A fitted model's guesses for possibly hypothetical materials:

## Sc2Zr3NbC6 [#12]
ML-DFT (r2SCAN) results
largest principal value of ω_p: 4.43 eV